Machine-learning estimates, not calculations

We ran estimated r2SCAN+rVV10 on Fm-3m Cu(111) on P6/mmm BaAg5(11-21) and found that its work of interfacial separation is 2.17 J m-2.
When a film of CuTe(001) [Pmmn] on In(110) [I4/mmm] is calculated with estimated r2SCAN+rVV10, the work of interfacial separation is 0.43 J m-2.
We ran estimated r2SCAN+rVV10 on a film of CoAl(110) [Pm3̄m] on Li₂Se(110) [Fm3̄m] (remark: this method failed a lab check: work of separation) and found that its work of interfacial separation is 0.96 J m-2.
When a film of Re(101̄0) [P6₃/mmc] on BaZrO₃(110) [Pm3̄m] is calculated with estimated r2SCAN+rVV10 (remark: this method failed a lab check: work of separation), the work of interfacial separation is 1.7 J m-2.
When P63/mmc Ru(0001) on I4/mmm Bi2O2Se(112) is calculated with estimated r2SCAN+rVV10 (remark: this method failed a lab check: work of separation), the work of interfacial separation is 1.68 J m-2.
When I4/mmm Rb2HgO2(001) on P42/mnm MgSb2O6(100) is calculated with estimated r2SCAN+rVV10, the work of interfacial separation is 0.4 J m-2.
When a film of HoTe(100) [Fm3̄m] on In(101) [I4/mmm] is calculated with estimated r2SCAN+rVV10, the work of interfacial separation is 0.96 J m-2.
We ran estimated r2SCAN+rVV10 on a film of NbRu(110) [P4/mmm] on Pa(110) [I4/mmm] and found that its work of interfacial separation is 4.32 J m-2.
When a film of ZrSiSe(001) [P4/nmm] on ZrPtGe(101) [Pnma] is calculated with estimated r2SCAN+rVV10, the work of interfacial separation is 1.13 J m-2.
When a film of RuSb₂(010) [Pnnm] on C(111) [Fd3̄m] is calculated with estimated r2SCAN+rVV10, the work of interfacial separation is 3.25 J m-2.
When a film of SrPd₅(0001) [P6/mmm] on BiOCl(001) [P4/nmm] is calculated with estimated r2SCAN+rVV10 (remark: this method failed a lab check: work of separation), the work of interfacial separation is 0.79 J m-2.
We ran estimated r2SCAN+rVV10 on a film of WN(101̄0) [P6̄m2] on InSe(0001) [R3m] (remark: this method failed a lab check: work of separation) and found that its work of interfacial separation is 0.33 J m-2.
When a film of Rb₂S(110) [Fm3̄m] on AlGaN₂(100) [Pmc2₁] [wurtzite (11-20)] is calculated with estimated r2SCAN+rVV10, the work of interfacial separation is 0.77 J m-2.
We ran estimated r2SCAN+rVV10 on corundum-structured In₂O₃(011̄2) with a CoAl(110) overlayer (remark: this method failed a lab check: a work of adhesion's change between two substrates) and found that its work of separation (WoS) is 2.12 J m-2.
When a film of PdS(001) [P4₂/m] on CaMg₂N₂(0001) [P3̄m1] is calculated with estimated r2SCAN+rVV10, the work of interfacial separation is 1.45 J m-2.
When Im-3m Cs(110) on I4/mmm WSi2(110) is calculated with estimated r2SCAN+rVV10, the work of interfacial separation is 1.09 J m-2.
When a film of Ag₃Sn(001) [Pmmn] on PtCoO₂(112̄0) [R3̄m] is calculated with estimated r2SCAN+rVV10, the work of interfacial separation is 1.86 J m-2.
When I4/mmm XeF2(101) on I4/mmm BaO2(001) is calculated with estimated r2SCAN+rVV10, the work of interfacial separation is 0.41 J m-2.
We ran estimated r2SCAN+rVV10 on a film of TaNi₂(110) [I4/mmm] on YGe(001) [Cmcm] and found that its work of interfacial separation is 2.79 J m-2.
We ran estimated r2SCAN+rVV10 on a film of W(111) [Pm3̄n] on RbHoSe₂(0001) [R3̄m] (remark: this method failed a lab check: work of separation) and found that its work of interfacial separation is 0.49 J m-2.
We ran estimated r2SCAN+rVV10 on a film of LaRu₂(100) [Fd3̄m] on NaMgF₃(010) [Pnma] (remark: this method failed a lab check: work of separation) and found that its work of interfacial separation is 0.88 J m-2.
We ran estimated r2SCAN+rVV10 on Fm-3m NbC(100) on P63/mmc Ru(10-10) and found that its work of interfacial separation is 3.54 J m-2.
When Pnma TiSi(110) on P21/m HfS3(001) is calculated with estimated r2SCAN+rVV10 (remark: this method failed a lab check: work of separation), the work of interfacial separation is 1.7 J m-2.
We ran estimated r2SCAN+rVV10 on Fm-3m HfN(100) on I4/mcm Mo2B(101) and found that its work of interfacial separation is 3.46 J m-2.
We ran estimated r2SCAN+rVV10 on N-ended ε-TaN-structured TaN(112̄1) with a CuPd(110) overlayer (remark: this method has passed no lab check, and failed one on pairs that react) and found that its work of separation (WoS) is 2.8 J m-2.
When Pm-3m TbZn(110) on C2/m Ni3Sn4(001) is calculated with estimated r2SCAN+rVV10, the work of interfacial separation is 2.27 J m-2.
When Pa-3 RuSe2(100) on I-42m Cu2CdSiTe4(001) is calculated with estimated r2SCAN+rVV10, the work of interfacial separation is 1.02 J m-2.
We ran estimated r2SCAN+rVV10 on a film of YB₄(110) [P4/mbm] on NbIr₃(100) [Pm3̄m] and found that its work of interfacial separation is 4.4 J m-2.
When a film of Ir₃Si(101) [I4/mcm] on Ba₂PCl(0001) [R3̄m] is calculated with estimated r2SCAN+rVV10 (remark: this method failed a lab check: work of separation), the work of interfacial separation is 0.82 J m-2.
We ran estimated r2SCAN+rVV10 on a film of NbN(101̄1) [P6̄m2] on Y₂BiO₂(001) [I4/mmm] and found that its work of interfacial separation is 2.41 J m-2.
We ran estimated r2SCAN+rVV10 on a film of SiO₂(011̄1) [P3₂21] on LiZnN(110) [F4̄3m] and found that its work of interfacial separation is 1.43 J m-2.
We ran estimated r2SCAN+rVV10 on I41/amd Sn(100) on I-42d CdGeAs2(101) (remark: this method failed a lab check: work of separation) and found that its work of interfacial separation is 0.5 J m-2.